Formula & Symmetry & System & Theory & Remark & Result \\
\hline
Tl2Ge2S5 & C2/c & - & ML-DD-r²SCANH with spin-orbit coupling & - & predicted E$_{gap}$ 3.18 eV \\
ordered Sr$_{1.5}$Ca$_{1.5}$Ce$_{2}$ThAs$_{6}$ & P$\bar{1}$ & - & ML-r²SCAN+rVV10 & - & modulus of rigidity 38.3 GPa \\
Cr$_{18}$GeS$_{35}$(11$\bar{2}$0) surface & P3m1 & - & ML-r²SCAN+rVV10 & - & surface formation energy 0.99 J/m² \\
non-crystalline Al$_{51}$Nb$_{14}$Se$_{15}$S$_{20}$ & - & - & ML-r²SCAN with HSE06's shift & a learned potential made the glass; this method failed a lab check & predicted E$_{Tauc}$ 2.11 eV \\
Mg$_{2}$N$_{3}$Ta & Fddd & - & ML-DD-r²SCANH with spin-orbit coupling & - & predicted E$_{gap}$ 2.23 eV \\
Lu$_{4}$O$_{35}$STa$_{12}$ & P2$_{1}$ & - & ML-r2SCAN meta-GGA & - & electronic part of the relative permittivity (ε$_{el}$) 4.95 \\
HfMgZr & Imma & - & ML-r2SCAN meta-GGA & - & bulk resistivity at room temperature 63 μΩ cm \\
Br$_{5}$K$_{2}$ORe & Aea2 & - & ML-r²SCAN+rVV10 & - & B$_{0}$ 17.3 GPa \\
CdScAlO4 & Cmcm & (112) surface & ML-r2SCAN meta-GGA & - & ionization potential (IP) 6.30 eV \\
AlMoSc(010) surface & Fmm2 & - & ML-r2SCAN meta-GGA & - & surface formation energy 1.77 J/m² \\
Rh$_{5}$Te$_{6}$ & C2/m & - & ML-r²SCAN+rVV10 & without LO-TO splitting & highest optical phonon frequency at Γ 196 1/cm \\
interface of β-In$_{0.25}$Ga$_{1.75}$O$_{3}$ with β-Al$_{0.75}$Ga$_{1.25}$O$_{3}$, pseudomorphic on β-Ga$_{2}$O$_{3}$(001) & - & - & an ML model of a dielectric-dependent hybrid+SOC & this method failed a lab check & E$_{v}$(β-In$_{0.25}$Ga$_{1.75}$O$_{3}$) - E$_{v}$(β-Al$_{0.75}$Ga$_{1.25}$O$_{3}$) 0.04 eV \\
film of crystalline ZrMgN$_{2}$ on amorphous Al$_{2}$O$_{3}$, with 2 O/nm² at the interface & - & - & ML-r2SCAN meta-GGA & a learned potential made the glass; this method failed a lab check & eWF 4.16 eV \\
Ca$_{2}$Co$_{2}$Mg$_{2}$NbSi$_{4}$ & Cm & - & ML-r2SCAN meta-GGA & - & B$_{0}$ 82 GPa \\
Po$_{2}$RuSe$_{6}$ & Pm & - & ML-r²SCAN+rVV10 & - & predicted E$_{gap}$ 0.20 eV \\
MnNb$_{2}$O$_{6}$ & C222$_{1}$ & O vacancy migration, ion charge: -2, path: the easiest & ML-r²SCAN on a learned potential's paths & - & barrier height for migration 0.84 eV \\